Rough figures, taken from calculations and perturbed at random.

Approximate DFT (r2SCAN) predicts the migration barrier (within the (0 0 1) plane) for Pd_i migration in rhombohedral lithium tantalate (neutral) (remark: In r2SCAN a form with the displaced host atom further from the guest, or the host further rearranged, lies up to 0.4 eV below the lowest compact form) to be about 0.67 eV.
Checked the approximate DFT (r2SCAN) migration barrier (along [0 0 1]) for diffusion of the Zr_Hf-V_Hf complex in monoclinic hafnium oxide (-4 charge state) and got 3.3 eV.
Approximate DFT (r2SCAN) | B_i migration in fluorite-type nickel disilicide | migration barrier (at least along [1 0 0]) | about 0.1 eV
This section concerns Zn_i migration in orthorhombic disilicon dinitride oxide (neutral), whose migration barrier (along [0 0 1]) in approximate hybrid DFT (HSE06) is 0.7 eV.
The approximate hybrid DFT (HSE06) migration barrier (along [0 1 0]) for diffusion of the S_As-V_As complex in ordered zinc-blende In0.5Ga0.5As (+2 charge state) (remark: The search reached its limit of time before it had tried every likely hop, so a lower path is likelier than usual; The guest and the vacancy have formal charges of one sign, so they may repel, and be kept together only by the definition) is 2.54 eV.
Entry for Ar migration by the interstitial mechanism in Si3N4 (P63/m, β-phase, charge 0): approximate DFT (r2SCAN) migration barrier (along [0 0 1]) = 0.28 eV.
For Be_i migration in fluorite-type calcium fluoride (+2 charge state), we find the approximate DFT (r2SCAN) migration barrier (in all three dimensions) to be about 0.81 eV.
The approximate DFT (r2SCAN) prediction for the migration barrier (in all three dimensions) of diffusion of the Mg_Ni-V_Ni complex in fluorite-type nickel disilicide (remark: In r2SCAN the search met a form with two or more host atoms on other elements' sites, 2.6 eV under the path's top; The r2SCAN search in 96 sites also met a path whose top is at only about 3.5 eV) is about 4.42 eV.
Question: For Sn_i migration in monoclinic hafnium oxide (neutral), what is the migration barrier (along [1 0 1]) in approximate hybrid DFT (HSE06)? Answer: about 2.11 eV.
The value we adopt for the approximate hybrid DFT (HSE06) migration barrier (in all three dimensions) of Ar migration by the interstitial mechanism in ZnS (F-43m, zinc-blende, charge 0) (remark: The lowest form's or the saddle's largest moves, in the smaller cell and then in HSE06, add up to over 0.8 Å, so HSE06's value is less sure) is about 0.26 eV.
We consider Pd migration by the interstitial mechanism in BAs (F-43m, zinc-blende, charge 0), for which the approximate hybrid DFT (HSE06) migration barrier (in all three dimensions) is about 0.72 eV.
For Fe_i migration in α-quartz silica (+2 charge state, unpaired electrons: 4), we find the approximate DFT (r2SCAN) migration barrier (along [0 0 1]) to be 0.04 eV.
We consider Ga migration by the interstitial mechanism in SiC (P63mc, 4H, charge +3), for which the approximate hybrid DFT (HSE06) migration barrier (within the (0 0 1) plane) is 1.58 eV.
